Estimates, from a fitted model

Columns: ML-estimated band gap [electron volts]; ML-estimated formation enthalpy per atom [eV/atom]
strontium mercury selenide (SrHgSe2), 1.62 -1.25
potassium bismuth gold sulfide (KBiAu2S6), 1.58 -0.36
neodymium gallium phosphide (NdGaP2), 1.11 -1.06
LaNbO6Zn2, 3.51 -2.73
Cd2Eu0.75Sb2Sr0.25, 0.47 -0.58
Br0.94FeI0.06O, 2.13 -1.23
Mn2SeS (#186), 3.16 -0.90
Ga0.832In0.168As0.1Sb0.9, 0.56 -0.21
Rb4SiO4, 4.52 -2.29
NaSbP2, 1.33 -0.25
lanthanum yttrium hydride (La0.94Y0.06H3), 1.98 -0.61
Tb2Se3, 1.77 -2.11
SrSiF5.9Cl0.1, 10.55 -3.78
terbium gallium sulfide (TbGaS3), 2.60 -1.65
B2Se3, 2.29 -0.23
KTaSe2O7, 4.52 -1.83